Q: What does ML-r²SCAN give for orthorhombic RbTaTeO6 in Imma, #74?
A: The bulk modulus B0 is 135 GPa.

Task: estimate the ML-r²SCAN result for tetragonal VMnPt4Ga2 in P4/mmm, #123.
Answer: bulk modulus B0 197 GPa

Task: estimate the ML-r2SCAN+rVV10 result for triclinic C7H10BrNO4S in P-1, #2.
Answer: bulk modulus B0 14 GPa

Q: What does ML-r²SCAN give for rhombohedral LaUS2 in R-3m, #166?
A: The bulk modulus B0 is 84 GPa.

Task: estimate the ML-r2SCAN+rVV10 result for rhombohedral H14C18IN5 in R-3m, #166.
Answer: bulk modulus B0 13 GPa

Q: What does ML-r²SCAN give for rhombohedral KNa3LiTiF9 in R3, #146?
A: The bulk modulus B0 is 39 GPa.

Task: estimate the ML-r²SCAN result for orthorhombic SrPdZnSc5 in Imm2, #44.
Answer: bulk modulus B0 54 GPa

Task: estimate the ML-r²SCAN result for tetragonal Mg2CoGaC in P4/mmm, #123.
Answer: bulk modulus B0 101 GPa

Q: What does ML-r2SCAN+U+rVV10 give for GeMoF8 in P-3?
A: The bulk modulus B0 is 26 GPa.

Task: estimate the ML-r²SCAN result for orthorhombic LaGaAl2 in Ama2, #40.
Answer: bulk modulus B0 68 GPa

Q: What does ML-r²SCAN give for orthorhombic HfCoSi in Imma, #74?
A: The bulk modulus B0 is 180 GPa.

Task: estimate the ML-LDA result for rhombohedral Al7Ge9Te8 in R3m, #160.
Answer: bulk modulus B0 39 GPa

Q: What does ML-r²SCAN give for orthorhombic LiPuO2(AsO4) in Cmce, #64?
A: The bulk modulus B0 is 57 GPa.

Task: estimate the ML-r²SCAN result for tetragonal VCu3Zn2 in P4/mmm, #123.
Answer: bulk modulus B0 137 GPa

Task: estimate the ML-r²SCAN result for tetragonal Li4CoN4 in I4/m, #87.
Answer: bulk modulus B0 68 GPa

Task: estimate the ML-r²SCAN result for tetragonal La2Sc2Pt2O in I4/mmm, #139.
Answer: bulk modulus B0 98 GPa